Predictions of a model fitted to DFT (not simulated directly).

Compound  Symmetry  System  Theory  Remark  Result
MgNb2O6  P42/mnm  F on O's site, in the growth that favours it most  ML-r2SCAN with HSE06 band edges  further charges may be stable  defect formation enthalpy with the Fermi energy at midgap -1.03 eV
ordered AgSn₀.₅Ge₀.₅S₂  Pmn2₁, #31  Sn-site Sb, at the chemical potential limit most favorable to the defect  ML-r2SCAN with HSE06 band edges  further charges may be stable  defect formation enthalpy with the Fermi energy at midgap 0.70 eV
ordered CdSe₀.₈S₀.₂  P3m1, #156  Se-site Br  an ML model of the study of a defect (r2SCAN+rVV10, against HSE06's band edges, with one trapped carrier's self-interaction removed)  further charges may be stable  formation energy of the defect with the Fermi level at mid-gap, under growth conditions that favour it -0.29 eV
Mo₂HfO₈  P3̄1c, #163  Mo-site Nb, at the chemical potential limit most favorable to the defect  ML-r2SCAN+rVV10 with HSE06 band edges  further charges may be stable  defect formation enthalpy with the Fermi energy at midgap 2.15 eV
ordered Cu₃Ta₀.₂Nb₀.₈S₄  P4̄2m, #111  Nb-site Mn  an ML model of the study of a defect (r2SCAN, against HSE06's band edges)  further charges may be stable  formation energy of the defect with the Fermi level at mid-gap, under growth conditions that favour it 0.48 eV
MgGeO₃  Pnma, #62  antisite Ge on the Mg sublattice, at the chemical potential limit most favorable to the defect  ML-r2SCAN with HSE06 band edges  further charges may be stable  defect formation enthalpy with the Fermi energy at midgap -0.12 eV
TaScO₄  P2/c, #13  O-site F, at the chemical potential limit most favorable to the defect  ML-r2SCAN with HSE06 band edges  further charges may be stable  defect formation enthalpy with the Fermi energy at midgap -0.86 eV
MgSiAs₂  I4̄2d, #122  interstitial S  an ML model of the study of a defect (r2SCAN, against HSE06's band edges)  further charges may be stable  formation energy of the defect with the Fermi level at mid-gap, under growth conditions that favour it 2.60 eV
PdScSb  F4̄3m, #216  missing Pd atom, at the chemical potential limit most favorable to the defect  ML-r2SCAN with HSE06 band edges  further charges may be stable  defect formation enthalpy with the Fermi energy at midgap 0.39 eV
Al₂BiO₅  P2₁, #4  interstitial Cu, at the chemical potential limit most favorable to the defect  ML-r2SCAN+rVV10 with HSE06 band edges  further charges may be stable  defect formation enthalpy with the Fermi energy at midgap 1.62 eV
NaBaGaS3  Pnma  S vacancy, in the growth that favours it most  ML-r2SCAN+rVV10 with HSE06 band edges  further charges may be stable  defect formation enthalpy with the Fermi energy at midgap 1.17 eV
NbOF₃  Cmcm, #63  F-site S, at the chemical potential limit most favorable to the defect  ML-r2SCAN+rVV10 with HSE06 band edges  further charges may be stable  defect formation enthalpy with the Fermi energy at midgap 0.21 eV